{"compound": "Rb₂Ce₂NpS₆", "space_group": "C2/m", "system": "Mg_Rb defect", "method": "ML-r²SCAN with HSE06 band edges", "remark": "further charges may be stable", "acceptor ionization energy (-/0) [eV]": 2.21}
{"compound": "Ba₃CaSi₂", "space_group": "Ibam", "system": "Li_Ca defect", "method": "ML-hybrid DFT (HSE06)", "remark": "further charges may be stable", "acceptor ionization energy (-/0) [eV]": 0.00}
{"compound": "BN", "space_group": "P63/mmc", "system": "Ga on N's site", "method": "ML-hybrid DFT (HSE06)", "remark": "further charges may be stable", "acceptor ionization energy (-/0) [eV]": 3.58}
{"compound": "Tb₃O₄Br", "space_group": "Cmcm", "system": "v_O defect", "method": "ML-DD-RSH-CAM", "remark": "further charges may be stable; 4f levels left out", "acceptor ionization energy (-/0) [eV]": 6.57}
{"compound": "CsRb₃Ca₄Cl₁₂", "space_group": "Pm", "system": "Clᵢ defect", "method": "ML-r²SCAN+rVV10 with HSE06 band edges", "remark": "further charges may be stable", "acceptor ionization energy (-/0) [eV]": 1.97}
{"compound": "Si₅O(PO₄)₆", "space_group": "R3̄", "system": "Ni_Si defect", "method": "ML-DD-RSH-CAM", "remark": "further charges may be stable", "acceptor ionization energy (-/0) [eV]": 2.81}
{"compound": "Ba₃HfF₁₀", "space_group": "Cmcm", "system": "As_Hf defect", "method": "ML-hybrid DFT (HSE06)", "remark": "further charges may be stable", "acceptor ionization energy (-/0) [eV]": 4.65}
{"compound": "SrAlTaS₅", "space_group": "C2/c", "system": "N_S defect", "method": "ML-r²SCAN with HSE06 band edges", "remark": "further charges may be stable", "acceptor ionization energy (-/0) [eV]": 0.47}
{"compound": "Ag₄CdSi₂S₇", "space_group": "Cc", "system": "Li_Cd defect", "method": "ML-r²SCAN with HSE06 band edges", "remark": "further charges may be stable", "acceptor ionization energy (-/0) [eV]": 0.18}
{"compound": "LaMg3Bi3", "space_group": "R-3", "system": "Li on Mg's site", "method": "ML-DD-RSH-CAM", "remark": "further charges may be stable", "acceptor ionization energy (-/0) [eV]": 0.00}
{"compound": "SrO₂", "space_group": "C2/c", "system": "Cl_O defect", "method": "ML-hybrid DFT (HSE06)", "remark": "further charges may be stable", "acceptor ionization energy (-/0) [eV]": 2.07}
{"compound": "BeS", "space_group": "F4̄3m", "system": "Li_Be defect", "method": "ML-hybrid DFT (HSE06)", "remark": "further charges may be stable", "acceptor ionization energy (-/0) [eV]": 0.47}
{"compound": "Zn₂BeSe₃", "space_group": "Cmc2₁", "system": "Zn_Se defect", "method": "ML-DD-RSH-CAM", "remark": "further charges may be stable", "acceptor ionization energy (-/0) [eV]": 2.80}
{"compound": "half-Heusler HoPdBi", "system": "C_Bi defect", "method": "ML-r²SCAN with HSE06 band edges", "remark": "further charges may be stable; 4f levels left out", "acceptor ionization energy (-/0) [eV]": 0.00}
{"compound": "Cd₂Pt₃Se₈", "space_group": "R3̄m", "system": "F_Se defect", "method": "ML-r²SCAN with HSE06 band edges", "remark": "further charges may be stable", "acceptor ionization energy (-/0) [eV]": 0.94}
{"compound": "KGaGeS₄", "space_group": "P2₁", "system": "v_S defect", "method": "ML-DD-RSH-CAM", "remark": "further charges may be stable", "acceptor ionization energy (-/0) [eV]": 3.56}
{"compound": "Ge₈Se₇S", "space_group": "P1̄", "system": "Sc_Ge defect", "method": "ML-hybrid DFT (HSE06)", "remark": "further charges may be stable", "acceptor ionization energy (-/0) [eV]": 1.31}
{"compound": "CsSmSiS₄", "space_group": "P2₁2₁2₁", "system": "N_S defect", "method": "ML-r²SCAN+rVV10 with HSE06 band edges", "remark": "further charges may be stable; 4f levels left out", "acceptor ionization energy (-/0) [eV]": 1.20}
{"compound": "Mg₂SnSiP₄", "space_group": "I4̄", "system": "Li_Mg defect", "method": "ML-hybrid DFT (HSE06)", "remark": "further charges may be stable", "acceptor ionization energy (-/0) [eV]": 0.22}
{"compound": "Cd₄SeS₃", "space_group": "R3m", "system": "Li_Cd defect", "method": "ML-r²SCAN+rVV10 with HSE06 band edges", "remark": "further charges may be stable", "acceptor ionization energy (-/0) [eV]": 0.12}
{"compound": "Zn5Se4S", "space_group": "R3m", "system": "Fe on Zn's site", "method": "ML-r²SCAN with HSE06 band edges", "remark": "further charges may be stable", "acceptor ionization energy (-/0) [eV]": 2.49}
{"compound": "Ag2CdSiS4", "space_group": "Pmn21", "system": "N on S's site", "method": "ML-r²SCAN with HSE06 band edges", "remark": "further charges may be stable", "acceptor ionization energy (-/0) [eV]": 0.68}
{"compound": "AgCuZnSnTe₄", "space_group": "I4̄", "system": "N_Te defect", "method": "ML-hybrid DFT (HSE06)", "remark": "further charges may be stable", "acceptor ionization energy (-/0) [eV]": 0.04}
{"compound": "SrV2TeO8", "space_group": "P21/c", "system": "V on Te's site", "method": "ML-r²SCAN with HSE06 band edges", "remark": "further charges may be stable", "acceptor ionization energy (-/0) [eV]": 2.57}
{"compound": "Rb₄Li₄HfSnO₈", "space_group": "I2₁2₁2₁", "system": "Al_Sn defect", "method": "ML-r²SCAN with HSE06 band edges", "remark": "further charges may be stable", "acceptor ionization energy (-/0) [eV]": 1.91}
{"compound": "Sr₃Al₂As₄", "space_group": "C2/c", "system": "Ni_Al defect", "method": "ML-r²SCAN with HSE06 band edges", "remark": "further charges may be stable", "acceptor ionization energy (-/0) [eV]": 0.40}
{"compound": "CaS2", "space_group": "Pa-3", "system": "Ca vacancy", "method": "ML-r²SCAN+rVV10 with HSE06 band edges", "remark": "further charges may be stable", "acceptor ionization energy (-/0) [eV]": 0.93}
{"compound": "AgIn5Se8", "space_group": "P-42m", "system": "Mn on In's site", "method": "ML-r²SCAN+rVV10 with HSE06 band edges", "remark": "further charges may be stable", "acceptor ionization energy (-/0) [eV]": 0.42}
{"compound": "Sr₅Ga₆O₁₄", "space_group": "P2₁/c", "system": "Mg_Ga defect", "method": "ML-hybrid DFT (HSE06)", "remark": "further charges may be stable", "acceptor ionization energy (-/0) [eV]": 0.89}
{"compound": "Sc₃Ga₅O₁₂", "space_group": "Ia3̄d", "system": "Pd_Sc defect", "method": "ML-r²SCAN with HSE06 band edges", "remark": "further charges may be stable", "acceptor ionization energy (-/0) [eV]": 2.52}
{"compound": "RhP₂", "space_group": "P2₁/c", "system": "Si_P defect", "method": "ML-r²SCAN with HSE06 band edges", "remark": "further charges may be stable", "acceptor ionization energy (-/0) [eV]": 0.00}